Machine-learning estimates, not calculations

According to ML-estimated DFT-HSE06, B replacing Hf adjacent to La replacing Hf in ferroelectric orthorhombic HfO₂ has a complex binding energy for B_Hf⁻ + La_Hf⁻ -> (B_Hf–La_Hf)²⁻ (positive = bound) of 0.6 eV.

At the ML-predicted DFT-r2SCAN level, Li migration by the vacancy mechanism in SiC (P63mc) (4H, on C's site, paired with a vacancy of C, charge +1) shows a migration barrier of 4.19 eV.

At the ML-estimated DFT-HSE06 level, Be on Al's site next to Mn on Al's site in alpha-Al2O3 (R-3c) (remark: shallow levels aren't counted) shows a (+/2+) level relative to the valence band maximum of 0.5 eV.